Machine-learning estimates for real and hypothetical materials (not simulated directly)

We ran ML-r2SCAN with hybrid band edges on a-Sc0.9Ca0.1O1.45/GaN (remark: a learned potential made the glass; this method failed a lab check) and found that its electron barrier height is 1.7 eV.

We ran ML-r2SCAN+rVV10 with HSE06 band edges on the MgF2(100) [P42/mnm]/Sb2Te3(0001) [R-3m] heterointerface, fit 2 and found that its valence band step from Sb2Te3 to MgF2 is -6.6 eV.

When amorphous Si74La26 oxynitride with 28% N is calculated with ML-r2SCAN (remark: a learned potential made the glass), the energy of formation per atom is -2.6 eV atom⁻¹.

We ran ML-r2SCAN+rVV10 on Al(111) on a zircon-structured ScPO4(100) substrate (remark: this method failed a lab check) and found that its interfacial work of separation is 0.5 J m-2.